Estimated by a model fitted to DFT

We ran ML-estimated r2SCAN+rVV10 on P63/mmc Be(0001) on Fd-3m Ge(100) (remark: this method failed a lab check: work of separation) and found that its separation work is 2.02 J m⁻².
When the Pm-3m ScPt3 (110)/P-6m2 NbN (10-11) interface is calculated with ML-estimated r2SCAN+rVV10, the separation work is 4.47 J m⁻².
When the Im-3m Na (111)/Pm-3m ScPt (111) interface is calculated with ML-estimated r2SCAN+rVV10, the separation work is 1.48 J m⁻².
When the K (110)/MoN (0001) interface is calculated with ML-estimated r2SCAN+rVV10 (remark: this method has passed no lab check, and failed one on pairs that react), the ideal work of separation (W_sep) is 1.56 J m⁻².
We ran ML-estimated r2SCAN+rVV10 on the P63/mmc Ti2AlC (0001)/Fd-3m LaMg2 (110) interface and found that its separation work is 2.54 J m⁻².
When the P63/mmc WB2 (0001)/Fm-3m MgO (100) interface is calculated with ML-estimated r2SCAN+rVV10 (remark: this method failed a lab check: work of separation), the separation work is 1.04 J m⁻².
We ran ML-estimated r2SCAN+rVV10 on Pnma SnSe(100) on P-3m1 La2O3(01-11) and found that its separation work is 0.6 J m⁻².
We ran ML-estimated r2SCAN+rVV10 on the RuAl (110)/α-silicon nitride-type Si3N4 (0001) interface (remark: this method failed its lab check) and found that its ideal work of separation (W_sep) is 2.21 J m⁻².
We ran ML-estimated r2SCAN+rVV10 on the Fm-3m Pd (110)/P42/mnm SnO2 (110) interface (remark: this method failed a lab check: work of separation) and found that its separation work is 1.6 J m⁻².
We ran ML-estimated r2SCAN+rVV10 on the P-6m2 LiPd (10-10)/P4/mbm YB4 (100) interface and found that its separation work is 3.22 J m⁻².
We ran ML-estimated r2SCAN+rVV10 on the P6/mmm LaGa2 (10-12)/Fm-3m Ir (110) interface and found that its separation work is 4.09 J m⁻².
When the P-3m1 PtSe2 (0001)/P6/mmm YCu5 (0001) interface is calculated with ML-estimated r2SCAN+rVV10, the separation work is 1.63 J m⁻².
When the P42/mnm IrO2 (101)/I4/mcm Ir3Si (101) interface is calculated with ML-estimated r2SCAN+rVV10, the separation work is 3.46 J m⁻².
We ran ML-estimated r2SCAN+rVV10 on Fm-3m NdSe(100) on I41/a SrZnF4(001) (remark: this method failed a lab check: work of separation) and found that its separation work is 1.1 J m⁻².
When the I4/m Ti5Se4 (100)/I4/mmm ZrAl3 (101) interface is calculated with ML-estimated r2SCAN+rVV10, the separation work is 1.38 J m⁻².
When Fm-3m NdTe(100) on Fm-3m TaN(100) is calculated with ML-estimated r2SCAN+rVV10, the separation work is 1.37 J m⁻².
We ran ML-estimated r2SCAN+rVV10 on Im-3m Fe(110) on P63/mmc NiSb(10-10) and found that its separation work is 2.33 J m⁻².
When the P63/mmc Ta2GaC (0001)/P-1 Mg2V2O7 (001) interface is calculated with ML-estimated r2SCAN+rVV10 (remark: this method failed a lab check: work of separation), the separation work is 2.13 J m⁻².
We ran ML-estimated r2SCAN+rVV10 on the P4/mmm MnIr (112)/Fm-3m ScS (100) interface and found that its separation work is 2.23 J m⁻².
We ran ML-estimated r2SCAN+rVV10 on Cmmm Nb5B6(010) on I4/mcm V5Si3(110) and found that its separation work is 5.43 J m⁻².
When the Sc (0001)/polar orthorhombic hafnia-type HfO2 (210) interface is calculated with ML-estimated r2SCAN+rVV10 (remark: this method failed a lab check: a work of adhesion's change between two substrates), the ideal work of separation (W_sep) is 2.17 J m⁻².
We ran ML-estimated r2SCAN+rVV10 on Pm-3m ThTe(110) on P-3m1 MgCl2(0001) (remark: this method failed a lab check: work of separation) and found that its separation work is 0.32 J m⁻².
We ran ML-estimated r2SCAN+rVV10 on the I41md NbP (001)/Fm-3m Mg2Sn (110) interface (remark: this method failed a lab check: work of separation) and found that its separation work is 2.53 J m⁻².
When C2221 Y3TaO7(100) on P21/m ZrSe3(001) is calculated with ML-estimated r2SCAN+rVV10, the separation work is 0.38 J m⁻².